ML-r²SCAN gives the ScGa2/InGaP2(001) contact an interfacial energy σ of 0.12 J m-2.

ML-r²SCAN gives the Ni3Sb/H-terminated diamond(111) contact an interfacial energy σ of -0.14 J m-2.